None of the values below was calculated or measured; each is a machine-learned estimate of what the named method would yield. Some random noise has been added.

The predicted pair stabilization energy (energy saved by combining two neutral defects into a neutral complex) for a complex of Na occupying one Ge site and substitutional In on the Si site at nearest-neighbour separation in SiGe, ordered as zinc blende (the real alloy is random), using ML-estimated HSE06, is 0.9 eV.
With the ML-estimated HSE06 functional, the total association energy (energy released when the vacancy and all dopants come together, all species neutral) for the Sb2PV complex in Ge works out to 4.6 eV.
Within the ML-estimated HSE06 approximation, the pair binding energy (energy of the isolated neutral defects minus that of the neutral pair) for SiGe (F-43m) with the Be-on-Si substitution sitting right next to Ca occupying one Si site takes the value 0.8 eV.
When the 1NN complex of Mn occupying one Ge site with a substitutional Co atom in Ge is treated with ML-estimated HSE06, the neutral-pair binding energy (positive when the pair is more stable than its separate neutral parts) is 1.23 eV.
As for an extra Al atom between lattice sites as a nearest neighbour of the Ru-on-Ge substitution in SiGe (remark: all defects neutral), the pair binding energy with ML-estimated HSE06 comes out at 2.3 eV.
With ML-estimated HSE06, the binding energy for a single W interstitial with a single Ba atom replacing Si as its nearest neighbour in silicon (remark: all defects neutral) is about 2.6 eV.
The interstitial binding energy (relative to the existing neutral cluster and a distant neutral interstitial, positive if bound) that ML-estimated HSE06 assigns to the defect in Ge (Fd-3m) made by adding interstitial F to a vacancy decorated with four S on adjacent substitutional sites is 1.5 eV.
For reference, the ML-estimated HSE06 pair binding energy for a single vanadium interstitial with In substituting for Si as its nearest neighbour in Si (Fd-3m) (remark: all defects neutral) is 1.5 eV.
In this work, the cluster binding energy (isolated neutral vacancy and dopants minus the neutral cluster) for a complex of one vacancy and two Sn and two N on adjoining lattice sites in Ge at the ML-estimated HSE06 level is about 4.7 eV.
In the ML-estimated HSE06 description of the Cr_i defect directly beside Mo at an interstitial site in silicon, the neutral-pair binding energy (positive when the pair is more stable than its separate neutral parts) is 1.1 eV.
For a system consisting of the nearest-neighbour pair of Te on the Ge sublattice and an interstitial Cr atom in Ge (Fd-3m), the ML-estimated HSE06 neutral binding energy (referenced to the two isolated neutral defects, positive if pairing is favoured) is about 0.4 eV.
